A fitted model's guesses for materials that may not exist:

[ML-r²SCAN shifted to the HSE06 gap] La2CaS4 (space group No. 14): Abbe number = 12.9
[ML-r²SCAN shifted to the HSE06 gap] Nd2Ru2O13Se2 (space group No. 160): Abbe number = 8.6
[ML-r²SCAN shifted to the HSE06 gap] MoGaS4F (space group No. 129): Abbe number = 7.8
[ML-r²SCAN+rVV10 shifted to the HSE06 gap] Cr3TeI7 (space group No. 156): Abbe number = 6.3
[ML-r²SCAN shifted to the HSE06 gap] SbP2O7 (space group No. 14): Abbe number = 39.0
[ML-r²SCAN shifted to the HSE06 gap] Al3Ta4YCa2Sr6O24 (space group No. 14): Abbe number = 39.3
[ML-r²SCAN+rVV10 shifted to the HSE06 gap] (C2H6)Cl2 (space group Pa-3): Abbe number = 61.5
[ML-r²SCAN+U+rVV10 shifted to the HSE06 gap] Ag2H7 (space group No. 8): Abbe number = 11.1
[ML-r²SCAN+rVV10 shifted to the HSE06 gap] GaScTl2Cl6 (space group No. 148): Abbe number = 17.2
[ML-r²SCAN+rVV10 shifted to the HSE06 gap] C14H22Cd2Ta6O12 (space group No. 2): Abbe number = 20.8
[ML-r²SCAN shifted to the HSE06 gap] HfSc2O5 (space group No. 62): Abbe number = 38.1
[ML-r²SCAN shifted to the HSE06 gap] FeIn2K3O6 (space group No. 12): Abbe number = 25.4
[ML-r²SCAN shifted to the HSE06 gap] BiTlNb2Li4O11 (space group No. 123): Abbe number = 12.2
[ML-r²SCAN shifted to the HSE06 gap] NiGaTi2NaO7 (space group No. 1): Abbe number = 24.8
[ML-r²SCAN shifted to the HSE06 gap] Nb4Na2O11 (space group No. 167): Abbe number = 19.5
[ML-r²SCAN shifted to the HSE06 gap] alpha-BaHfP2O8: Abbe number = 63